Estimates, from a fitted model

Columns: ML-estimated band gap [eV]; ML-estimated thermal conductivity [W m⁻¹ K⁻¹]; ML-estimated maximum zone-centre phonon frequency [cm⁻¹]; ML-estimated Debye temperature Θ_D [K]
KAg3S2 | 1.3 0.470 251 190
BaCdS3 | 2.6 0.91 390 224
Sn3Cd4KAsP6 | 1.0 1.63 344 236
Pd2NbS5O13 | 2.1 3.27 1102 260
PrBi3O6 | 2.5 1.06 614 255
PbTiCo3FeO8 | 1.6 2.59 700 415
Co0.19Cu0.81TiO3 | 1.9 3.09 741 561
NdAl0.6B0.4O3 (Pnma) | 5.9 3.65 1021 536
Cd3MoO10Te1.97Ti0.03 | 3.8 1.08 858 262
SnS0.95Se0.05 | 1.1 1.19 276 222
Cu2.06Zn1.02Hf0.114Ge0.456Si0.41Se4 | 1.7 1.53 394 261
COF2 | 9.8 2.83 1770 189
Ta7Cd3O19 | 3.9 3.02 884 385
B0.31Ga0.69As | 1.6 13.3 613 391
Nb2MgSiO8 | 4.4 2.00 1026 567
In3Y2P5 | 1.4 5.0 329 303